Properties predicted by machine learning

[ML-HSE06 + SOC] junction between Hg0.3125Cd0.6875S0.875Se0.125 and CdS0.625Se0.1875Te0.1875 grown on InP(110) (remark: this method failed a lab check): VBO (Hg0.3125Cd0.6875S0.875Se0.125 relative to CdS0.625Se0.1875Te0.1875) = -0.37 eV
[ML-HSE06] In6SbAs2P3 in C2/m, monoclinic: predicted bandgap energy = 0.03 eV